Machine-learning estimates, not calculations

Task: estimate the ML-predicted HSE06 result for interstitial H next to interstitial vanadium (V, which isn't a vacancy) in monoclinic HfO2 (space group P21/c) (remark: shallow levels aren't counted).
Answer: transition level above valence band (-1/-2) 5.22 eV

Q: What does ML-HSE06 give for Re on Si's site next to Zn on C's site in 4H-SiC (space group P63mc) (remark: shallow levels aren't counted)?
A: The transition level above valence band (0/-1) is 1.96 eV.